## BeV2O6(110) surface (Pbcn, no. 60)
ML-r²SCAN+U results
estimated forbidden gap width at the crystal surface: 1.79 eV

## Fe2Ru2Ga (R-3m, no. 166)
ML-DFT (r2SCAN) results
energy gain of the FM state over the most stable alternative spin configuration: -8 meV per magnetic atom

## Mg2MnTaO6 (P1, no. 1)
ML-r²SCAN+U results
electron density-of-states effective mass: 3.8 mₑ

## thorium oxydifluoride (P-3c1, no. 165)
ML-r²SCAN + SOC results
spin splitting ΔCB: 0.0 meV

## Ba2CaO3 (C2/c)
ML-r²SCAN shifted to the HSE06 gap results
direct absorption coefficient at 589 nm: 0.0 per μm

## CoVO4 (Imma, no. 74)
ML-r²SCAN+U results
splitting between the lowest CB and the next like-spin CB: 0.03 eV

## Y2Nb3Ni2Hg4O12 (I4/mmm, no. 139)
ML-r²SCAN+rVV10 results
quasi-static Q_LSPR (−ε1/ε2) at 633 nm: 0.00

## Mg2Ir4AlGe3 (P-4m2, no. 115)
ML-DFT (r2SCAN) results
calculated density: 10.6 g/cm^3

## Ti3O3N2 (Cm), Fe on Ti's site
ML-hybrid DFT (HSE06) results
remark: further charges may be stable
(0/+) CTL below the CBM: 2.14 eV

## CdGa4P4Se (R3m, no. 160)
ML-DFT (r2SCAN) results
double refraction: 0.045

## N11H12ClO4P (P-1, no. 2)
ML-r²SCAN+rVV10 results
ΔE(VB1–VB2): 0.085 eV

## MnTe(0001)/rhombohedral InSe(0001) stack
ML-r²SCAN+rVV10 results
interfacial dipole shift: -0.14 eV